Wherever a method is named below, the value is a machine-learned estimate of what it would give, not a calculation or measurement. Some random noise has been added.

For a system consisting of an interstitial scandium atom where PtZn meets Si(001) (remark: an idealized interface), the ML-predicted DFT (r2SCAN) interface segregation energy (referenced to the dopant inside the semiconductor, negative if the best interface site attracts it) is about -2.2 eV.
At the ML-predicted hybrid DFT (HSE06) level, the E_bind for neutral defects (positive = bound) for S on O's site next to Sc on Ga's site in InGaZnO4 (P2/m, an ordered alloy) is 0.4 eV.
ML-predicted hybrid DFT (HSE06) predicts the binding energy of the complex (positive = bound) for neutral defects for the As$_{\mathrm{O}}$–Li$_{\mathrm{i}}$ complex in monoclinic InGaZnO$_4$ (P2/m, chemically ordered alloy) to be 1.6 eV.
We consider Rh(111) bonded to MgO(110) (rock salt structure) with an amount of nitrogen equivalent to 1/4 ML in between (remark: not checked against measurements), for which the ML-predicted DFT (r2SCAN) work of separation is 1.02 J m⁻².
Turning to one cobalt atom in an interstitial position trapped by a vacant site bordered by three Sn in substitutional positions in α-Ge, the ML-predicted hybrid DFT (HSE06) trapping energy (energy released when the neutral cluster binds one more neutral interstitial) amounts to 2.3 eV.
The short answer is that the ML-predicted r²SCAN+rVV10 relaxed separation work (lower of the values for leaving the impurity on the film or on the substrate) for the Li(110)/B-terminated TiB$_{2}$(0001) (aluminium diboride structure) junction incorporating oxygen at a coverage of 3/4 ML (remark: this method has passed no lab check, and failed one on pairs that react) is 0.45 J m⁻².
For a system consisting of the Eu (bcc)/SiGe(001) heterointerface hosting an interstitial vanadium atom (remark: an idealized interface), the ML-predicted DFT (r2SCAN) dopant segregation energy is about -2.23 eV.
